Neither calculated nor measured, every value below is a machine-learned model's estimate of what the named method would find. Some random noise has been added.

The value we adopt for the ML-predicted DFT (r2SCAN) minimum segregation energy (interface minus semiconductor interior, at the most favourable site) of substitutional tin at the interface that SiGe(110) forms with Tm (hcp) (remark: an idealized interface) is -0.5 eV.
We report the ML-predicted DFT (r2SCAN) best-site segregation energy for substitutional magnesium on the Si site at the interface between amorphous Y0.9Hf0.1O1.55 and SiGe3(001) (remark: an idealized interface; a learned potential made the glass) as -1.7 eV.
The value we adopt for the ML-predicted DFT (r2SCAN) work of separation (relaxed separated slabs minus the joined interface, per unit area, with the impurity on its preferred side) of NaCl(110) covered first with oxygen at a coverage of 1/3 ML and then with Nb(110) (remark: not checked against measurements) is 0.3 J/m^2.
For the relaxed work of separation of the Ag(001)/Ti2N(101) interface with 5.9e14 boron atoms per square centimetre (remark: this method has passed no lab check, and failed one on pairs that react), ML-predicted r2SCAN+rVV10 yields about 2.50 J/m^2.
When a vacancy of Ge next to interstitial Co in diamond-cubic Ge (Fd-3m) is treated with ML-predicted hybrid DFT (HSE06), the binding energy of the complex (energy released on pairing) for neutral defects is about 3.10 eV.
